# ML estimates for materials that may not exist (not simulated directly)

compound; space group; case; theory; remark; result
tetragonal HoMnPS; P4/nmm; (102)-oriented surface; ML-r²SCAN; -; O adsorption energy (r2SCAN) -0.59 eV
orthorhombic KAuIn3Pb; Cmcm; -; ML-r²SCAN; -; plasma frequency 4.00 eV
AgMg(110) on CaO(110) (rock salt structure); -; -; ML-r²SCAN+rVV10 with HSE06 band edges; -; Schottky barrier height for electrons 1.72 eV
B7Fe89Hf4 glass; -; -; ML-r²SCAN; a learned potential made the glass; per-atom formation energy 0.09 eV/atom
K2SBr6; Fm-3m; -; ML-r²SCAN+rVV10; -; effective mass of electrons 0.35 mₑ
Sn11Te8S3; Cccm; -; ML-r²SCAN+rVV10; -; incompressibility 39.3 GPa
V5Mo7; C2/m; (20-1) surface; ML-r²SCAN; -; specific surface energy 3.23 J m-2
orthorhombic Cu2Pa4O11; C222_1; -; ML-HSE06 with spin-orbit coupling where it matters, over all directions; -; effective mass of electrons 10.1 mₑ
tetragonal AlAu2Zn9; I4/m; -; ML-r²SCAN; -; incompressibility 104 GPa
GaN covered by La2Ca2O5; -; -; ML-r²SCAN with hybrid band edges; "a learned potential made the glass; this method failed a lab check"; conduction band discontinuity ΔEc (positive if higher in La2Ca2O5) 1.41 eV
Ti4NbOs; C2/m; (001) surface; ML-r²SCAN; -; specific surface energy 2.25 J m-2
PbTi0.5Sn0.5O3/Pb0.5Ba0.5TiO3 heterojunction, pseudomorphic on NaTaO3(001); -; -; an ML model of a dielectric-dependent hybrid + SOC; this method failed a lab check; valence band discontinuity ΔEv (positive if higher in PbSn0.5Ti0.5O3) -0.17 eV